Machine-learning estimates, not calculations

We ran ML-estimated r2SCAN+rVV10 on BaBiO3(111) [C2/m] on a TbNiSb(110) [F-43m] substrate and found that its work of separation is 2.95 J m⁻². When Pm-3n Nb3Pt(110) on R-3c LaAlO3(11-20) is calculated with ML-estimated r2SCAN+rVV10 (remark: this method failed a lab check: work of separation), the work of separation is 2.19 J m⁻². We ran ML-estimated r2SCAN+rVV10 on P6/mmm MgB2(0001) on P-31c Ti6O(0001) and found that its work of separation is 8.84 J m⁻². When MgAu(110) [Pm-3m] on a V5Si3(110) [I4/mcm] substrate is calculated with ML-estimated r2SCAN+rVV10, the work of separation is 2.79 J m⁻². When LaMg(100) [Pm-3m] on a Hf5Ge3(10-10) [P63/mcm] substrate is calculated with ML-estimated r2SCAN+rVV10, the work of separation is 2.46 J m⁻². We ran ML-estimated r2SCAN+rVV10 on CoAl(110) on ZrC(001) (rock salt structure) (remark: this method has passed no lab check, and failed one on pairs that react) and found that its work of separation is 2.58 J m⁻². When NiAs(10-10) [P63/mmc] on a MgNb2O6(010) [Pbcn] substrate is calculated with ML-estimated r2SCAN+rVV10 (remark: this method failed a lab check: work of separation), the work of separation is 0.47 J m⁻². When Pd(111) [Fm-3m] on a PaIr3(110) [Pm-3m] substrate is calculated with ML-estimated r2SCAN+rVV10, the work of separation is 4.24 J m⁻². We ran ML-estimated r2SCAN+rVV10 on Sn(101) [I41/amd] on a SrSi6N8(110) [Imm2] substrate (remark: this method failed a lab check: work of separation) and found that its work of separation is 1.57 J m⁻². We ran ML-estimated r2SCAN+rVV10 on Sc2C(0001) [P-3m1] on a ScAl3N4(010) [Cm] [wurtzite (11-20)] substrate (remark: this method failed a lab check: work of separation) and found that its work of separation is 2.26 J m⁻². We ran ML-estimated r2SCAN+rVV10 on ZrB12(100) [Fm-3m] on a BaS(100) [Fm-3m] substrate (remark: this method failed a lab check: work of separation) and found that its work of separation is 1.28 J m⁻². When Pm-3m YPt3(110) on P63/mmc Mg(10-11) is calculated with ML-estimated r2SCAN+rVV10, the work of separation is 4 J m⁻².